As a reference point, Te0.85Se0.15 has an ML-estimated work function φ of 4.23 eV. As a reference point, TbTeBr has an ML-estimated work function φ of 5.30 eV.